Estimates, from a fitted model

As a reference point, PdBr4 (palladium bromide) has an ML-estimated heat of formation of -0.30 eV/at..

pretty sure the ML-estimated volume per atom of HoFe4Al intermetallic is 14.44 Å³ per atom

The reference value for the ML-estimated Debye temperature of Re7Er3 intermetallic is 237 K.

Bi12Ge0.25Mn0.75O20 (room temperature) — ML-estimated Debye characteristic temperature: 222 kelvins

In addition, the ML-estimated static dielectric constant of Na0.1Li0.9ZnVO4 is 8.7.

Parameter used for S0.95Te0.05 — ML-estimated high-frequency dielectric constant: 4.8

At ambient conditions the ML-estimated highest optical phonon frequency of FeBiF6 (iron bismuth fluoride) is 593 cm-1.

The ML-estimated characteristic Debye temperature of YPt4As2 lies near 209 K.

Lab notebook, p. 12: Na2Bi3SbO8, ML-estimated atomic volume = 15.07 Å³

The ML-estimated bandgap of Cs4CdSi2I14 is usually quoted as 1.47 electron volts.

Summary
LaFe4Ru12
ML-estimated Young's modulus: 190 gigapascals

Panel (b): Zn0.4Cd0.4In2.1Ag0.1Te4, room-temperature ML-estimated energy gap 0.9 eV.